Predictions of a model fitted to DFT for real and hypothetical materials.

## monoclinic CsLiLu3Hf3Br3O10 (space group C2/m)
ML-HSE06 hybrid DFT results
ε_s: 11

## tetragonal Na7TlIn7GaSe2S14 (space group I-42d)
ML-r2SCAN meta-GGA results
ε_s: 14

## tetragonal Ca2ZnCuF8 (space group I4_1/amd)
ML-r2SCAN meta-GGA results
ε_s: 8

## rhombohedral Rb2Y3Co2Ag9F24 (space group R-3c)
ML-r2SCAN meta-GGA results
ε_s: 9